# Machine-learning estimates for real and hypothetical materials (not calculations)

Crystal  Method  Remark  E_v(first layer) - E_v(second layer) [eV]
InAs0.4375P0.5625/Si0.875Ge0.125 on GaAs(001)  ML-HSE06 + SOC  this method failed a lab check  0.08
GaP0.1875Sb0.8125/GaSb on GaSb(001)  ML-HSE06 + SOC  this method failed a lab check  -0.03
Hg0.625Mg0.375S/In0.25Ga0.75P on GaAs(001)  ML-HSE06 + SOC  this method failed a lab check  -0.65
InₓGa₁₋ₓSb (x = 0.1875)/AlₓGa₁₋ₓSb (x = 0.1875) interface on a (001) AlSb substrate  ML-HSE06 + SOC  this method failed a lab check  0.10
CdS₁₋ₓTeₓ (x = 0.25)/ZnₓCd₁₋ₓSe (x = 0.625) interface on a (001) InP substrate  ML-HSE06 + SOC  this method failed a lab check  0.16
Al₀.₇₅Ga₀.₂₅P₀.₆₂₅Sb₀.₃₇₅/AlAs₁₋ₓPₓ (x = 0.125) interface on a (001) GaAs substrate  ML-HSE06 + SOC  this method failed a lab check  0.67
In0.25Ga0.75As/GaAs0.5625P0.4375 on GaAs(001)  ML-HSE06 + SOC  this method failed a lab check  0.24
In₀.₅₆₂₅Al₀.₁₂₅Ga₀.₃₁₂₅As/In₀.₅Al₀.₂₅Ga₀.₂₅As interface on a (110) HgS₀.₃₇₅Se₀.₆₂₅ substrate  ML-HSE06 + SOC  this method failed a lab check  0.05